Machine-learning estimates, not calculations

{"compound": "polar orthorhombic HfO2", "system": "S on O's site next to Zr on Hf's site", "method": "ML-predicted HSE06", "binding energy (attraction positive) for S_O(+6) + Zr_Hf(0) → S_O–Zr_Hf(+6) [eV]": 0.03}
{"compound": "monoclinic ZrO2", "system": "complex of W substituting for Zr and Cu occupying one Zr site at nearest-neighbour separation", "method": "ML-HSE06", "charge-conserving binding energy for Cu_Zr(+1) + W_Zr(+2) → Cu_Zr–W_Zr(+3) [eV]": 0.08}
{"compound": "3C-SiC", "space_group": "F-43m", "system": "complex of N at an interstitial site and Fe occupying one C site at nearest-neighbour separation", "method": "ML-predicted HSE06", "stabilization energy of the pair in Fe_C(0) + N_i(-1) → Fe_C–N_i(-1) [eV]": 0.98}
{"compound": "germanium", "system": "complex of interstitial carbon and a carbon atom at an interstitial site", "method": "surrogate HSE06", "reaction energy gain for C_i(0) + C_i(0) → C_i–C_i(0) [eV]": 2.57}